Learned estimates of DFT results for real and hypothetical materials (not simulated directly):

| crystal | space group | theory | remark | predicted Eg [eV] |
|---|---|---|---|---|
| Ni2InSe3 | P-3m1, trigonal | ML-r²SCAN | - | 0.00 |
| SrAlF4 | Cmcm | ML-r²SCAN+U | - | 1.99 |
| Pr3ScGa4Pt4 | Imm2, orthorhombic | ML-r²SCAN | 4f levels left out | 0.00 |
| Pr3O2N6 | I4/mmm | ML-r²SCAN | 4f levels left out | 0.00 |